Estimates, from a fitted model

Columns: ML-estimated melting temperature [K]; ML-estimated Debye temperature [kelvins]; ML-estimated incompressibility [GPa]
Yb₂₆Ru₈In₉ | 1057, 173, 56
Cs₂Fe₃S₄ | 1300, 207, 25.9
Sn₀.₂₁P₀.₇₉ | 931, 315, 42.3
Si₂Sb | 1039, 323, 56
In₀.₂₅Ga₀.₇₅Re₃ | 2099, 286, 272
NBr3 | 249, 121, 8.0
HLaSe | 1787, 313, 73
KNiBr₃ | 907, 159, 19.5
K₀.₇Cs₁.₃TeBr₆ | 923, 123, 13.6
Nd₂₆Al₉Ru₈ | 1052, 192, 59
Ag₂Sb | 859, 186, 73
Al₃P | 1086, 477, 70
TiSiO₄ | 1677, 727, 173
Tb₃HI₁₀ | 783, 116, 14.9
TiSn₃ | 1089, 255, 81
AgGe2 | 707, 245, 77